Q: What does ML-r²SCAN+rVV10 give for the (010) surface of Li3Ni9Ir4 (Pnc2)?
A: The surface energy is 2.09 J/m².

Task: estimate the ML-r²SCAN+rVV10 result for a film of VN(100) on CsS(011) (remark: this method failed a lab check).
Answer: work of separation 0.35 J/m²

Task: estimate the ML-r²SCAN result for the (0001) surface plane of hexagonal Al₂Co₂I (P6₃/mmc, No. 194).
Answer: work function 4.44 eV

Q: What does ML-r²SCAN+rVV10 with HSE06 band edges give for the monoclinic MoO₂(100)/Ag₂BaGeS₄(110) interface (remark: this method failed a lab check)?
A: The electron barrier is 0.91 eV.

Task: estimate the ML-HSE06+SOC result for the Hg₀.₄₃₇₅Cd₀.₅₆₂₅S₀.₃₇₅Se₀.₆₂₅/In₀.₅₆₂₅Al₀.₁₂₅Ga₀.₃₁₂₅P heterojunction, strained to GaP (110) (remark: this method failed a lab check).
Answer: hole barrier from the first layer into the second 0.08 eV

Task: estimate the ML-r²SCAN result for the (101) surface of OAgS (P4/nmm).
Answer: surface energy 0.25 J/m²

Q: What does ML-r²SCAN+rVV10 give for cubic ZnNbRhIn (F-43m, No. 216)?
A: The shear modulus is 31.3 GPa.

Task: estimate the ML-r²SCAN result for orthorhombic Ir₂CuZn₈ (Immm, No. 71).
Answer: bulk modulus 137 GPa

Q: What does ML-r²SCAN+rVV10 give for rhombohedral C₁₈H₄₈GeSi₄ (R3, No. 146)?
A: The hole mass is 18.4 m_e.

Task: estimate the ML model of the study of a defect (r²SCAN, against HSE06's band edges) result for an interstitial Ni atom (Niᵢ) in orthorhombic Pt₂TiO₆ (Pbcn, No. 60) (remark: further charges may be stable).
Answer: defect's formation energy in mid-gap, under the growth that favours it 2.12 eV

Q: What does an ML model of the study of a defect (r²SCAN, against HSE06's band edges) give for a substitutional Ti impurity at the Ta site (TiTa) in orthorhombic La₃TaO₇ (Cmcm, No. 63) (remark: further charges may be stable)?
A: The defect's formation energy in mid-gap, under the growth that favours it is -0.37 eV.

Task: estimate the ML-HSE06+SOC result for In0.4375Ga0.5625As/AlAs0.6875Sb0.3125 on InP(001) (remark: this method failed a lab check).
Answer: electron barrier from the first layer into the second 0.74 eV

Task: estimate the ML-r²SCAN+rVV10 result for the (10-12) surface of ZrNb5 (P-3m1).
Answer: work function 4.42 eV

Task: estimate the ML-r²SCAN+U on a learned potential's paths result for Mn vacancy hopping in monoclinic Zn₄Mn₅Te₃O₁₈ (C2/c, No. 15) (ion charge: 2, path: the easiest).
Answer: migration barrier 1.22 eV

Q: What does ML-r²SCAN give for the (111) surface plane of triclinic C₃₀H₄₈O (P1, No. 1)?
A: The surface energy is 0.06 J/m².

Q: What does ML-r²SCAN+rVV10 give for tetragonal BaPdIn₃ (P4mm, No. 99)?
A: The estimated band gap is 0.00 eV.

Task: estimate the ML-r²SCAN result for La7Hf9ScN3 (Fm-3m).
Answer: bulk modulus 74 GPa

Q: What does ML-r²SCAN+rVV10 give for melt-quenched amorphous In₅₂Se₂₉Te₁₉ (remark: a learned potential made the glass)?
A: The density is 5.93 g/cm³.

Task: estimate the ML model of the study of a defect (r²SCAN, against HSE06's band edges) result for an interstitial H atom (Hᵢ) in monoclinic CaBe₇Se₈ (C2, No. 5) (remark: further charges may be stable).
Answer: defect's formation energy in mid-gap, under the growth that favours it 1.51 eV

Q: What does ML-r²SCAN+rVV10 give for monoclinic Gd₃Si₂B₁₁P₁₆ (Cm, No. 8) (temperature: 300)?
A: The mean lattice thermal conductivity with one isotope of each element at 300 K by the Boltzmann equation in r2SCAN is 18.3 W/(m K).

Q: What does ML-r²SCAN give for orthorhombic La₃CoGe₂ (Pnma, No. 62)?
A: The bulk modulus is 53 GPa.

Task: estimate the ML-r²SCAN+rVV10 result for the NiTe₃ bilayer (remark: this method failed a lab check).
Answer: work of separation 0.532 J/m²

Q: What does ML-r²SCAN give for amorphous SiO2/HfO2 with an oxide layer of 50% Ca and 50% Sc, at 10.9×10¹⁴ cations/cm² (remark: a learned potential made the glass; this method failed a lab check; the HfO2 is largely crystalline)?
A: The threshold shift is -0.524 V.

Task: estimate the ML-r²SCAN+rVV10 with HSE06 band edges result for the ZnTe(111)A/AlP(110) interface.
Answer: valence offset (film less substrate) 0.88 eV